yttrium gallium borate (YGa₃(BO₃)₄) (R32) by ML-DFT-HSE06 → predicted E_gap 6.77 eV
gold (Au), dilute-limit Sc incorporation by ML-DFT-r2SCAN → enthalpy of solution from the pure element -2.52 eV
Sn₂ULi₃S₆ (C2/m) by ML-DFT-r2SCAN (remark: without LO-TO splitting) → highest Γ-point phonon frequency 331 cm^-1
amorphous ZrCoN (atomic ratio Zr:Co:N = 58:28:14, 3.429 g/cm3) by ML-r²SCAN+rVV10 (remark: a learned potential made the glass) → modulus of elasticity in tension 204 GPa
amorphous Si₂₆.₃La₇.₆₁Ti₀.₆₉O₆₅.₄ by an ML model of a learned potential → mass density (ρ) 3.13 g/cm^3
InZn₃AgS₅ (P2₁) by ML-r²SCANh → predicted E_gap 2.44 eV
K9Rb3Sb4Se12 (P-1) by ML-DFT-r2SCAN → hole effective mass 9.9 m_0
lutetium sesquisulfide (Lu₂S₃) (P6₃mc), (0001)-oriented surface by ML-r²SCAN+rVV10 → surface formation energy 0.33 J/m2